A fitted model's guesses for real and hypothetical materials.

Q: What does ML-r²SCAN give for Hf3ScV8 [#1]?
A: The Drude plasma frequency is 1.7 eV.

Q: What does ML-r²SCAN give for NbPbSe6Te [#216]?
A: The Drude plasma frequency is 1.9 eV.

Task: estimate the ML-r²SCAN result for Ge2IrY6 [#189].
Answer: Drude plasma frequency 1.9 eV

Task: estimate the ML-r²SCAN, from the Fermi surface result for AlPtTm [#38].
Answer: ⟨ω_p⟩ 3.4 eV

Task: estimate the ML-r²SCAN result for Cu2Ga2NiPdZr2 [#115].
Answer: Drude plasma frequency 3.4 eV

Task: estimate the ML-r²SCAN result for Bi2F11Hf [#72].
Answer: Drude plasma frequency 1.1 eV

Task: estimate the ML-r²SCAN result for CaMoZr [#139].
Answer: Drude plasma frequency 3.3 eV

Task: estimate the ML-r²SCAN result for NdCo2Al [R-3m].
Answer: Drude plasma frequency 3.3 eV